monoclinic Ta<sub>6</sub>S (10-1)/tetragonal Sr<sub>3</sub>SiO<sub>5</sub> (110)
functional: ML-r²SCAN+rVV10
minimum distance across the interface d<sub>min</sub>: 1.93 Å

La2SiP4 [I-42d]
functional: ML-DFT (r2SCAN)
net magnetization: 0.000 μB per atom

WTaSnC [P-3m1]
functional: ML-DFT (r2SCAN)
T<sub>vis</sub> of a 10 nm film: 29.1 %

ScCo2Sn2 [Pmmn]
functional: ML-DFT (r2SCAN)
T<sub>vis</sub> of a 10 nm film: 26.5 %

silver cobalt titanium sulfide (Ag<sub>2</sub>CoTi<sub>2</sub>S<sub>6</sub>) [C2/m, no. 12]
functional: ML-DFT (r2SCAN)
crystal binding energy relative to isolated atoms: 4.32 eV/atom

C<sub>18</sub>H<sub>6</sub>Si<sub>2</sub>N<sub>2</sub>O<sub>2</sub> [P2<sub>1</sub>/c, no. 14]
functional: ML-r²SCAN+rVV10
estimated direct gap E<sub>g</sub>^dir: 1.39 eV

P3Ge2Cu9 [Immm]
functional: ML-DFT (r2SCAN)
smallest principal plasma frequency: 3.68 eV

MgCu<sub>3</sub>Cr<sub>2</sub>Sb<sub>2</sub>O<sub>12</sub> [Pn-3, no. 201]
functional: ML-r²SCAN+U shifted to the HSE06 gap
static refractive index n(0): 2.14